AcNb2AlCdIn [P321] by ML-r²SCAN -> electron-phonon resistivity at 300 K 75 μΩ-cm
Mo2VB6 [P6/mmm] by ML-r²SCAN -> electron-phonon resistivity at 300 K 15 μΩ-cm
DyMn₃Si [P4/nmm, tetragonal] by ML-PBEsol -> electron-phonon resistivity at 300 K 150 μΩ-cm
KNaTaWO₆ [R3m, rhombohedral] by ML-PBEsol -> electron-phonon resistivity at 300 K 17 μΩ-cm